* AlOs4Si3 (P2/m): ML-DFT-r2SCAN intraband plasma frequency 6.03 eV
* ScCo/c-BN(001) interface: ML-r2SCAN with HSE06 band edges (remark: this method failed a lab check) n-type barrier height 3.22 eV
* amorphous Hf–Sc–Al–La–O (22.4 at.% Hf, 5.7 at.% Sc, 5 at.% Al, 2.5 at.% La and 64.5 at.% O): ML-r2SCAN with HSE06's shift (remark: a learned potential made the glass; this method failed a lab check) predicted Eg (Tauc) 5.56 eV
* ML MoS2 covered by a-Al2Zn2O5: ML-r2SCAN with hybrid band edges (remark: a learned potential made the glass; this method failed a lab check) CBO (barrier for electrons) 1.52 eV
* Ba4Mg (Fmm2): ML-DFT-r2SCAN incompressibility 9.5 GPa
* Al5Pd13 (C2/m): ML-DFT-r2SCAN modulus of rigidity 56 GPa
* Cr(110) on top of Ca-terminated CaSnO3(010): ML-r2SCAN+rVV10 (remark: this method failed a lab check) interfacial cleavage energy 1.43 J/m^2
* Sc3O3N (P63/m): ML-r2SCAN, quasi-harmonic to first order mean linear thermal expansion coefficient at 300 K from r2SCAN 7.0 ×10⁻⁶ K⁻¹